{"compound": "CuNbO3(110)/SrN2O6(110) heterointerface", "method": "ML-r²SCAN+rVV10 with HSE06 band edges", "VBO (CuNbO3 relative to SrN2O6) [eV]": 3.18}
{"compound": "amorphous Sc0.7B0.3O1.5 on Si", "method": "ML-r²SCAN with hybrid band edges", "remark": "a learned potential made the glass; this method failed a lab check", "conduction band offset (Sc0.7B0.3O1.5 relative to Si) [eV]": 1.88}